Source of all values: a machine-learned model estimating the named method's output, not calculations or measurements. Some random noise has been added.

ML-estimated r2SCAN | a layer of Re(0001) on a substrate of VB(111) (CrB structure) with 4.8e14 S atoms per square centimetre sandwiched between them (remark: not checked against measurements) | work of separation (relaxed separated slabs minus the joined interface, per unit area, with the impurity on its preferred side) | 2.04 J/m²
ML-estimated r2SCAN puts the relaxed separation work for a layer of Cu(111) on a substrate of ilmenite-type ZnTiO3(0001) with an amount of F equivalent to 0.46 ML sandwiched between them (remark: not checked against measurements) at 0.5 J/m².
The short answer is that the ML-estimated r2SCAN relaxed work of separation for Nb(110) deposited over N at an areal density of 13.4 nm^-2 on BaF2(110) (fluorite structure) (remark: not checked against measurements) is 0.64 J/m2.
For a film of Ni(111) on rutile-type SnO2(110) with H at an areal density of 4.7 nm^-2 at the interface (remark: not checked against measurements), the relaxed separation work (lower of the values for leaving the impurity on the film or on the substrate) expected from ML-estimated r2SCAN is 0.90 J/m².
The relaxed separation energy per unit area obtained with ML-estimated r2SCAN for a film of Tl(0001) on MoB2(01-12) (rhombohedral MoB2 structure) with Cl impurities at 9.3e14 cm⁻² at the interface (remark: not checked against measurements) is 0.5 J/m2.
[ML-estimated r2SCAN+rVV10] The relaxed adhesion energy (work per area to split the interface, minimized over which surface keeps the impurity) for Ag(111) bonded to HfSi(111) (FeB structure) with C at a coverage of 1/2 ML in between (remark: this method has passed no lab check, and failed one on pairs that react) is 1.8 J/m².
For a system consisting of the CuPd(110)/WO3(010) (monoclinic tungsten trioxide structure) interface with 6.3 atoms/nm² of H (remark: this method failed a lab check: a work of adhesion's change between two substrates), the ML-estimated r2SCAN+rVV10 interfacial work of separation (both surfaces relaxed, impurity retained by the one that binds it more strongly) is 0.62 J/m2.
The ML-estimated r2SCAN+rVV10 value of the impurity-modified work of separation for Au(001)/β-gallia-type Ga2O3(010) with 8.0 atoms/nm² of Cl between film and substrate (remark: this method failed a lab check: a work of adhesion's change between two substrates) is 0.5 J/m2.
For the Pt(111)-on-scheelite-type SrMoO4(001) interface carrying 5.7 atoms/nm² of Zr (remark: not checked against measurements), ML-estimated r2SCAN gives the relaxed adhesion energy (work per area to split the interface, minimized over which surface keeps the impurity) as 1.1 J/m².
Based on ML-estimated r2SCAN+rVV10, the interfacial work of separation for a layer of Pd(001) on a substrate of orthorhombic perovskite-type NaTaO3(120) with 12.3 atoms of Mn per square nanometre sandwiched between them (remark: this method failed a lab check: a work of adhesion's change between two substrates) is estimated at 1.77 J/m².
At the ML-estimated r2SCAN level, the work of separation (relaxed separated slabs minus the joined interface, per unit area, with the impurity on its preferred side) for a film of Sn(100) on MoO2(-101) (tugarinovite structure) with C at a coverage of 1/3 ML at the interface (remark: not checked against measurements) is 0.1 J/m2.
Applied to a film of Sb(0001) on Ta-ended ε-Fe2N-type Ta2N(10-11) with N at 1.11 monolayer coverage at the interface (remark: this method has passed no lab check, and failed one on pairs that react), ML-estimated r2SCAN+rVV10 gives the work of separation after relaxation as about 0.7 J/m2.
System: the Ta(110)/M′-fergusonite-type YTaO4(010) interface with F at 7.5 atoms per nm² (remark: not checked against measurements); functional: ML-estimated r2SCAN; separation energy per unit area (after relaxation, impurity kept on the side that minimizes the energy): 0.62 J/m2.
The ML-estimated r2SCAN number for the relaxed work of separation of Sn(100) deposited over 3.5e14 atoms/cm² of H on YB6(111) (calcium hexaboride structure) (remark: not checked against measurements) is 0.64 J/m².
For the interfacial work of separation of an overlayer of Pd(111) on SrSnO3(001) (orthorhombic perovskite structure) with 3/4 ML of Cl at the buried interface (remark: this method failed a lab check: a work of adhesion's change between two substrates), ML-estimated r2SCAN+rVV10 yields 1.1 J/m2.
Based on ML-estimated r2SCAN, the interfacial work of separation for the TiN(001)/CrB-type NbB(010) interface with 2.4e14 Zr atoms per square centimetre (remark: not checked against measurements) is estimated at 0.6 J/m2.
